ML-r2SCAN gives BaSr2LaCu [P4/mmm] a plasmonic figure of merit −ε′/ε″ at 633 nm of 0.54.